Machine-learning estimates, not calculations

At the estimated r²SCAN+rVV10 level, the rhombohedral KYS2(10-14)/orthorhombic P2O5(100) interface shows an interface separation energy of 0.3 J/m2.

According to estimated r²SCAN+rVV10, the cubic VH2(111)/cubic Fe4N(110) interface has an interface separation energy of 3.1 J/m2.

According to estimated r²SCAN+rVV10, the hexagonal Ti(10-10)/tetragonal TiGa3(101) interface has an interface separation energy of 4.2 J/m2.

At the estimated r²SCAN+rVV10 level, the D0a Cu3Al(100)/monoclinic ZnSiO3(110) interface (remark: this method failed a lab check: work of separation) shows an interface separation energy of 1.3 J/m2.

At the estimated r²SCAN+rVV10 level, the orthorhombic Ir3Si4(100)/orthorhombic PdGe(011) interface shows an interface separation energy of 3.1 J/m2.

At the estimated r²SCAN+rVV10 level, the Cu(111)/NbSi2(11−21) interface (remark: this method has passed no lab check, and failed one on pairs that react) shows a work of interfacial separation per unit area of 3.4 J/m2.

At the estimated r²SCAN+rVV10 level, the face-centered cubic Ac(111)/rutile-type RuO2(101) interface shows an interface separation energy of 4.1 J/m2.

At the estimated r²SCAN+rVV10 level, Pm-3m ThTe(100) on P4/mmm MnPt(101) shows an interface separation energy of 3.3 J/m2.